## Sr-Ac-Ti compound Sr₄AcTi₃ in I4/mcm
ML-DFT (r2SCAN) results
imaginary dielectric function ε2 (interband only) at 0.5 eV: 49

## lanthanum copper titanium oxide LaCu₃Ti₄O₁₂ in Im-3
ML-r²SCAN+U results
imaginary dielectric function ε2 (interband only) at 0.5 eV: 1.4

## MoHg in P213
ML-DFT (r2SCAN) results
imaginary dielectric function ε2 (interband only) at 0.5 eV: 62

## Y-Mg-Pt compound Y₂Mg₃Pt₂ in C2/m
ML-DFT (r2SCAN) results
imaginary dielectric function ε2 (interband only) at 0.5 eV: 76

## scandium gallium bismuth sulfide Sc₆GaBi₂S₃ in C2/m
ML-DFT (r2SCAN) results
imaginary dielectric function ε2 (interband only) at 0.5 eV: 25

## yttrium aluminum arsenide YAlAs₂ in R-3m
ML-DFT (r2SCAN) results
imaginary dielectric function ε2 (interband only) at 0.5 eV: 0.29

## Ca-Co-Pt compound Ca₃CoPt₈ in R3m
ML-DFT (r2SCAN) results
imaginary dielectric function ε2 (interband only) at 0.5 eV: 77

## Ag₄Ni₂Co₃Zn₁₁Mn₂ in Cmmm
ML-DFT (r2SCAN) results
imaginary dielectric function ε2 (interband only) at 0.5 eV: 74

## TaVN in P3m1
ML-DFT (r2SCAN) results
imaginary dielectric function ε2 (interband only) at 0.5 eV: 26

## Ti2V2Fe2CoRu in C2
ML-DFT (r2SCAN) results
imaginary dielectric function ε2 (interband only) at 0.5 eV: 65

## Ni-Al compound Ni₃Al in Pmm2
ML-DFT (r2SCAN) results
imaginary dielectric function ε2 (interband only) at 0.5 eV: 79

## W-Ru-Pd compound WRuPd in Cmcm
ML-DFT (r2SCAN) results
imaginary dielectric function ε2 (interband only) at 0.5 eV: 65

## Y2Mg7Zn3Ir2Pt4 in P3m1
ML-DFT (r2SCAN) results
imaginary dielectric function ε2 (interband only) at 0.5 eV: 83

## MgGe₄Ir₉Pd in P-3m1
ML-DFT (r2SCAN) results
imaginary dielectric function ε2 (interband only) at 0.5 eV: 62

## Ta-Ti-Zn-Ru compound Ta₈TiZnRu in R-3m
ML-DFT (r2SCAN) results
imaginary dielectric function ε2 (interband only) at 0.5 eV: 103

## lanthanum iridium antimonide La₅IrSb₂ in Amm2
ML-r²SCAN+rVV10 results
imaginary dielectric function ε2 (interband only) at 0.5 eV: 57